# Predictions of a model fitted to DFT (not first-principles results)

[ML-DFT (r2SCAN)] Cu3AgY [I4mm, No. 107]: shear modulus = 22 GPa
[ML-DFT (r2SCAN)] InB12C6N10 [Pmm2, No. 25]: shear modulus = 72 GPa
[ML-DFT (r2SCAN)] InPdBaGe2 [I4mm, No. 107]: shear modulus = 31 GPa
[ML-r²SCAN+U] Sr2V3O8 [P4/nmm]: shear modulus = 50 GPa